Surrogate-model predictions

Q: What does ML-predicted HSE06 give for a Be substitutional on Hf adjacent to an In substitutional on Hf in m-hafnia (remark: shallow levels aren't counted)?
A: The acceptor ionization energy (0/1-) is 1 eV.

Q: What does surrogate HSE06 give for a Ni substitutional on Al adjacent to N in an interstitial position in alpha-aluminum oxide (remark: shallow levels aren't counted)?
A: The (3-/4-) charge transition level above the VBM is 8.01 eV.

Q: What does ML-HSE06 give for P on Zr's site next to a vacancy of Zr in monoclinic ZrO2 (P21/c) (remark: shallow levels aren't counted)?
A: The (0/3-) charge transition level above the VBM is 1.73 eV.

Q: What does estimated HSE06 give for a Cu substitutional on Ga adjacent to a Fe substitutional on Ga in zinc-blende gallium arsenide (remark: shallow levels aren't counted)?
A: The acceptor ionization energy (0/1-) is 0.21 eV.